# Learned estimates of DFT results for real and hypothetical materials (not first-principles results)

According to ML-r2SCAN, the (100) surface of Sr4Ir6O19 (I23) has a surface energy of 1.15 J m⁻².